formula, symmetry, method, result
Na2CaGaF7, Imma, ML-r²SCAN+U, predicted volumetric deformation potential of the energy gap -3.9 eV
tetragonal CuInSe2(101) covered by rhombohedral Ni3S2(10-11), -, ML-r²SCAN+rVV10, interface dipole Δ -0.3 eV